# Learned estimates of DFT results for materials that may not exist (not calculations)

trigonal BiBr6KMg (P312) by ML-r2SCAN+rVV10 => m_h* 7.3 m₀
tetragonal O5Sn2W (I4/m) by ML-r²SCAN => m_h* 2.19 m₀
Cs2Rb3UO6 (C2/m) by ML-r²SCAN => m_h* 3.7 m₀
triclinic Br6Li2Re (P-1) by ML-r2SCAN+rVV10 => m_h* 3.22 m₀